Surrogate-model predictions

Sn on Hf's site next to interstitial H in monoclinic HfO2 [P21/c] was studied in ML-estimated HSE06 (remark: shallow levels aren't counted), where its (-1/-3) level measured from the valence band maximum equals 4.81 eV.